Learned estimates of DFT results for materials that may not exist (not calculations).

Calculations on K3W2Br6Cl3 (P63/mmc) with ML-HSE06 hybrid DFT yield an electronic permittivity of 3.3.
Calculations on Ra3Lu2Ge4O14 (P321) with ML-r2SCAN meta-GGA yield a hole mass of 6 m_e.
With ML-r2SCAN meta-GGA, we obtain for Tl4ZrTe4 (I-42m, tetragonal) a mean lattice thermal conductivity with one isotope of each element at 300 K by the Boltzmann equation in r2SCAN of 0.30 W/(m K).
With ML-r2SCAN meta-GGA, we obtain for an amorphous SiO2/HfO2 stack with an oxide layer whose cations are 50% silver and 50% strontium at a combined areal density of 10.9×10¹⁴ cm⁻² (remark: a learned potential made the glass; this method failed a lab check; the HfO2 is largely crystalline) a threshold shift of -1.17 V.
With ML-r2SCAN meta-GGA, we obtain for a film of WNi4 on Si (111) an interface energy of -0.8 J/m².
With ML-r2SCAN meta-GGA, we obtain for the MnTi3S6(22-43) surface (R-3, rhombohedral) a surface energy of 0.5 J/m².
With ML-RPBE, we obtain for the SrLaAlO4(011) surface (P212121, orthorhombic) an adsorption energy of S by RPBE of -0.4 eV.
Calculations on a dilute Te solute in W (Pm-3n) with ML-r2SCAN meta-GGA yield a heat of solution from its element of 3.0 eV.
With ML-r2SCAN meta-GGA, we obtain for SrMg5Sb4 (P-3m1) a bulk modulus of 43 GPa.
With ML-r2SCAN with HSE06 band edges, we obtain for NiGa on ZnO(10-10) (remark: this method failed a lab check) an electron barrier of 0.0 eV.
Calculations on the ZnMgSe (93.75% Zn)/AlGaAs (56.25% Al) heterojunction (substrate: GaAs(001)) with ML-HSE06+SOC (remark: this method failed a lab check) yield a hole barrier from the first layer into the second of -0.7 eV.
With ML-r2SCAN+rVV10, we obtain for amorphous Ti0.77B0.23O1.23N0.43 (remark: a learned potential made the glass) a density of 3.7 g/cm³.